Rough figures, taken from calculations and perturbed at random

1. ZnO (P63mc), hydrogen migration by the interstitial mechanism, wurtzite, charge +1: approximate HSE06 migration enthalpy (in all three dimensions) 0.63 eV